Machine-learning estimates, not calculations

When the Ca(Hf)-Sn(Hf) complex in polar orthorhombic HfO₂ (Pca2₁, No. 29) is calculated with ML-predicted HSE06, the E_bind for (Ca(Hf)-Sn(Hf))⁴⁻ formed from Ca(Hf)²⁻ + Sn(Hf)²⁻ (energy cost of separating the pair) is -0.39 eV. We ran ML-predicted HSE06 on the Hf(C)-Oᵢ complex in 4H-SiC and found that its E_bind for (Hf(C)-Oᵢ)⁺ formed from Hf(C)⁺ + Oᵢ⁰ (energy cost of separating the pair) is 1.46 eV. When the B(Ga)-K(Ga) complex in gallium nitride GaN is calculated with ML-predicted HSE06, the E_bind for (B(Ga)-K(Ga))⁺ formed from B(Ga)⁰ + K(Ga)⁺ (energy cost of separating the pair) is 1.31 eV.